A fitted model's guesses:

With ML-r2SCAN+rVV10 with HSE06 band edges, we obtain for 1L-ZrNCl supported on Fe(110) (remark: this method failed a lab check) an n-type SBH of 0.07 eV. Calculations on 1L-PdS<sub>2</sub> supported on PdBi<sub>2</sub> with ML-r2SCAN+rVV10 with HSE06 band edges (remark: this method failed a lab check) yield an n-type SBH of 0.40 eV. Calculations on 1L-SnS<sub>2</sub> supported on TaN(110) with ML-r2SCAN+rVV10 with HSE06 band edges (remark: this method failed a lab check) yield an n-type SBH of 0.64 eV. With ML-r2SCAN+rVV10 with HSE06 band edges, we obtain for monolayer SnSe on As(01-12) (remark: this method failed a lab check) an n-type SBH of 1.02 eV. Calculations on 1L-SnS supported on VS<sub>2</sub> with ML-r2SCAN+rVV10 with HSE06 band edges (remark: this method failed a lab check) yield an n-type SBH of 1.83 eV. With ML-r2SCAN+rVV10 with HSE06 band edges, we obtain for monolayer SnO on Mo(111) (remark: this method failed a lab check) an n-type SBH of 1.82 eV. With ML-r2SCAN+rVV10 with HSE06 band edges, we obtain for monolayer MoSe2 on Pt(111) (remark: this method failed a lab check) an n-type SBH of 1.02 eV. Calculations on 1L-SnSe supported on Zr(0001) with ML-r2SCAN+rVV10 with HSE06 band edges (remark: this method failed a lab check) yield an n-type SBH of 0.84 eV.